Estimates for ideal, clean interfaces

At the ML-predicted r2SCAN+rVV10 level, the bcc V(111)/orthorhombic Fe3Al2Si4(001) interface shows an ideal work of separation of 5.14 J/m².
At the ML-predicted r2SCAN+rVV10 level, the hexagonal Sr(10-11)/olivine-type BeAl2O4(100) interface (remark: this method failed a lab check: work of separation) shows an ideal work of separation of 2.06 J/m².